# Estimates from a network trained on simulations (not first-principles results)

When amorphous 69HfO2·23ZrO2·8GeO2 is calculated with ML-r²SCAN+rVV10 (remark: a learned potential made the glass), the formation energy is -3.56 eV/atom.